* CaCo6PtZn9 (Immm, orthorhombic): ML-r2SCAN shear modulus 49 GPa